# Output of a DFT surrogate for real and hypothetical materials

We ran an ML model of a learned potential on amorphous Si71Se29 (at.%) and found that its mass density is 3.43 g/cc.
We ran an ML model of a learned potential on amorphous Al63Si37 oxynitride with 5% N and found that its mass density is 2.68 g/cc.